According to ML-r2SCAN+rVV10, La3AlSe6 in No. 36 has a hole effective mass of 1.18 m0.

According to ML-r2SCAN+rVV10, Rb3NpSn2S6 in No. 12 has a hole effective mass of 1.64 m0.

At the ML-r2SCAN+rVV10 level, BiGaSe3 in No. 160 shows a hole effective mass of 0.61 m0.

At the ML-r²SCAN level, NdNbO4 in I41/a shows a hole effective mass of 2.80 m0.